Machine-learning estimates for known or invented materials (not simulated directly)

Ge4H10Bi3FNO13As3 [P-1] / ML-r²SCAN+rVV10 / conduction-band effective mass: 1.44 m_0
Rb₂Be₃S₄ [No. 72] / ML-DFT-r2SCAN / conduction-band effective mass: 0.56 m_0
Ba₃Na₄Te₂H₉Pt₃Rh [No. 194] / ML-HSE06+SOC / conduction-band effective mass: 0.55 m_0
Bi₂Ge₄O₁₁ [No. 52] / ML-DFT-r2SCAN / conduction-band effective mass: 0.78 m_0
FrCs3H4 [I4/mmm] / ML-r²SCAN+rVV10 / conduction-band effective mass: 0.49 m_0
SnSeS [P1] / ML-r²SCAN+rVV10 / conduction-band effective mass: 0.41 m_0
SrMgF₄ [No. 63] / ML-DFT-r2SCAN / conduction-band effective mass: 0.55 m_0
Sr₂MgP₂ [No. 36] / ML-r²SCAN+rVV10 / conduction-band effective mass: 0.41 m_0
K₄La₃BiSe₈ [No. 166] / ML-DFT-r2SCAN / conduction-band effective mass: 0.70 m_0
CsLiBi₂S₄ [No. 63] / ML-r²SCAN+rVV10 / conduction-band effective mass: 0.32 m_0
Cd₃Ta₆O₁₁ [No. 164] / ML-r²SCAN+rVV10 / conduction-band effective mass: 0.77 m_0
catangasite (Ca₃Ga₃TaSi₂O₁₄) / ML-DFT-r2SCAN / conduction-band effective mass: 0.75 m_0
ZnGa₂Te₂S₂ [No. 5] / ML-r²SCAN+rVV10 / conduction-band effective mass: 0.261 m_0
Ba₄Cd₄Ge₁₉ [No. 217] / ML-r²SCAN, without spin-orbit coupling, over all directions / conduction-band effective mass: 0.255 m_0
Rb2BiScO4 [I-4] / ML-r²SCAN+U / conduction-band effective mass: 1.47 m_0
K₂Zn₄Ge₂Te₉ [No. 146] / ML-r²SCAN+rVV10 / conduction-band effective mass: 0.50 m_0
Y₂MgPdO₆ [No. 148] / ML-DFT-r2SCAN / conduction-band effective mass: 3.0 m_0
CoSn(BO3)2 [R-3] / ML-r²SCAN+U / conduction-band effective mass: 0.75 m_0
P₂H₁₅C₇Se₁₀O₃ [No. 156] / ML-r²SCAN+rVV10 / conduction-band effective mass: 1.68 m_0
Cs₂MnBr₄ [No. 62] / ML-r²SCAN+U+rVV10 / conduction-band effective mass: 0.50 m_0
RbPuCl5 [C2/c] / ML-r²SCAN+U+rVV10 / conduction-band effective mass: 19.8 m_0
Ti(IO₃)₄ [No. 85] / ML-r²SCAN+rVV10 / conduction-band effective mass: 1.47 m_0
Ba₄Tm₂O₉ [No. 65] / ML-DFT-r2SCAN / conduction-band effective mass: 0.96 m_0
celsian (BaAl₂Si₂O₈) / ML-DFT-r2SCAN / conduction-band effective mass: 0.48 m_0
CaMg14ZnO16 [Pmmm] / ML-DFT-r2SCAN / conduction-band effective mass: 0.37 m_0
Ba₄Sc₂TaNbO₁₂ [No. 87] / ML-DFT-r2SCAN / conduction-band effective mass: 0.80 m_0
Mg₃Ni₂PtSe₆ [No. 57] / ML-r²SCAN+U / conduction-band effective mass: 0.83 m_0
Fr₅SbO₄W₂ [No. 4] / ML-r²SCAN+rVV10 / conduction-band effective mass: 0.87 m_0
GaF3 [R-3c] / ML-DFT-r2SCAN / conduction-band effective mass: 0.52 m_0
Ca₃MgGe₆Br₁₁Cl₉ [No. 4] / ML-r²SCAN+rVV10 / conduction-band effective mass: 0.97 m_0
LiTlCe₂S₄ [No. 63] / ML-r²SCAN+rVV10 / conduction-band effective mass: 1.05 m_0
RbTlZnF₆ [No. 149] / ML-DFT-r2SCAN / conduction-band effective mass: 0.83 m_0